Values estimated by a neural network for real and hypothetical materials.

tetragonal IrRhCo<sub>4</sub> in P4/mmm
functional: ML-r2SCAN, quasi-harmonic to first order
mean linear thermal expansion coefficient at 300 K from r2SCAN: 9.0 ppm/K

Pbam PbZrO3(100) on Fm-3m PbTe(100)
functional: ML-r2SCAN+rVV10 with HSE06 band edges
hole barrier from the film into the substrate: -1.22 eV

monoclinic PbIn<sub>6</sub>Ca<sub>9</sub>O<sub>14</sub> in C2/m, at 300 K
functional: ML-r2SCAN
lattice thermal conductivity κ<sub>pure</sub> of isotopically pure material: 3.6 W m-1 K-1

PdZn/AlSb(001)
functional: ML-r2SCAN
interfacial energy γ: 0.43 J m-2

monoclinic Sr<sub>5</sub>BaTe<sub>6</sub> in C2/m, (010) face, from the bulk band edges
functional: ML-r2SCAN+rVV10
IP: 4.61 eV

ZnY2GeN4 in P-4, (112) surface, from the bulk band edges
functional: ML-HSE06
IP: 4.76 eV

monolayer MoSSe (S side down) on Ta2Se
functional: ML-r2SCAN+rVV10
unrelaxed work of adhesion: 0.37 J m-2

orthorhombic Mg<sub>6</sub>Bi<sub>2</sub>Ba<sub>4</sub>O<sub>13</sub> in Pmmm
functional: ML-r2SCAN
bulk modulus B<sub>0</sub>: 97 GPa

RaSrNiWO6 in F-43m
functional: ML-r2SCAN+U
remark: without LO-TO splitting
highest phonon wavenumber at q = 0 (without LO–TO splitting): 845 cm-1

Al<sub>2</sub>O<sub>3</sub> with a crystalline Rh<sub>3</sub>Pt overlayer, interfacial oxygen 4.5 nm⁻²
functional: ML-r2SCAN
remark: a learned potential made the glass; this method failed a lab check
effective work function (EWF): 6.08 eV

Cu<sub>3</sub>S<sub>2</sub>O<sub>6</sub>I<sub>2</sub> homobilayer
functional: ML-r2SCAN+rVV10
remark: this method failed a lab check
work of adhesion: 0.249 J m-2

LaSb3(PO4)6 in Pc
functional: ML-r2SCAN
average electron effective mass: 0.81 m_e

tetragonal SnBa<sub>4</sub>P<sub>4</sub> in P4<sub>2</sub>/nmc, at 300 K
functional: ML-r2SCAN+rVV10
lattice thermal conductivity κ<sub>pure</sub> of isotopically pure material: 1.72 W m-1 K-1

Tc in hcp Co at 700 K
functional: ML-r2SCAN
grain-boundary segregation free energy ΔG<sub>seg</sub>: -0.22 eV

Ca3Ni5In in P-3m1
functional: ML-r2SCAN
shear modulus G: 36.1 GPa

orthorhombic BiCa<sub>2</sub>F in Cmcm, (130) face
functional: ML-r2SCAN
surface energy: 0.49 J m-2